Learned estimates of DFT results for real and hypothetical materials (not first-principles results)

[ML-r2SCAN meta-GGA] Rh6O5Bi [#12]: formation energy = -0.58 eV/atom
[ML-r2SCAN+rVV10] lanthanum oxytelluride(116) [#139]: surface energy per unit area = 0.90 J m-2